Learned estimates of DFT results for materials that may not exist (not first-principles results):

Formula, Symmetry, Theory, Result
Hf9Mn3InSn3O4, R-3, ML-r²SCAN, second-order elastic constant C11 224 GPa
cubic Ti₂Sb₂O₇, Fd-3m, ML-r²SCAN + spin-orbit coupling, "bandgap (r2SCAN, SOC included) 1.31 eV"